Learned estimates of DFT results for materials that may not exist:

Sc₅Zn₉Au₂ (space group P6₃/mmc) by ML-r²SCAN -> zero point energy 26.9 meV/atom
LiAsTeO₆ (space group P321) by ML-r2SCAN+rVV10 -> zero point energy 81 meV/atom
La₂(GeN₂)NCl (space group Cmmm) by ML-r²SCAN -> zero point energy 54.1 meV/atom
BaMg6O11 (space group P63/mmc) by ML-r2SCAN+U -> zero point energy 70.6 meV/atom
Sr₂BAs₂I (space group P2₁/m) by ML-r²SCAN -> zero point energy 35.0 meV/atom
Nb₅PoAs₃ (space group P6₃/mmc) by ML-r²SCAN -> zero point energy 31.4 meV/atom
LiBaCeSe₃ (space group Cmcm) by ML-r²SCAN -> zero point energy 26.5 meV/atom
CdI₃ (space group P-1) by ML-r2SCAN+U+rVV10 -> zero point energy 14.3 meV/atom
Mg2Zn3O8 (space group P-1) by ML-r2SCAN+U -> zero point energy 68.6 meV/atom
Ag₂CaFeO₆ (space group Fm-3m) by ML-r2SCAN+U -> zero point energy 55.4 meV/atom
Ba₄BiO₆ (space group I4₁/amd) by ML-r²SCAN -> zero point energy 35.7 meV/atom
LaAu₂ (space group Imma) by ML-r²SCAN -> zero point energy 14.8 meV/atom
SnTe₃ (space group R-3m) by ML-r2SCAN+rVV10 -> zero point energy 15.6 meV/atom
AgPdSbS₃ (space group C2/c) by ML-r2SCAN+rVV10 -> zero point energy 33.8 meV/atom
NiRh2O4 (space group Fd-3m) by ML-r²SCAN -> zero point energy 70.6 meV/atom
Al₂Se₂S (space group I4₁md) by ML-r2SCAN+rVV10 -> zero point energy 43.2 meV/atom
ZrTiCr6Mo2 (space group P4mm) by ML-r²SCAN -> zero point energy 37.9 meV/atom
Rb₃ScO₃ (space group P2₁/c) by ML-r2SCAN+rVV10 -> zero point energy 41.1 meV/atom
Rb₃AgPb₂F₉ (space group P-3m1) by ML-r²SCAN -> zero point energy 25.5 meV/atom
RbAsP2O7 (space group Cm) by ML-r²SCAN -> zero point energy 86 meV/atom
Dy₃CuGeCl₇ (space group P6₃) by ML-r²SCAN -> zero point energy 27.4 meV/atom
YGa₃(BO₃)₄ (yttrium gallium borate) (space group R32) by ML-r²SCAN -> zero point energy 101 meV/atom
Sr₂MgBr₆ (space group Pmna) by ML-r2SCAN+rVV10 -> zero point energy 21.2 meV/atom
Sr2YRuO6 (space group P21/c) by ML-r²SCAN -> zero point energy 57.0 meV/atom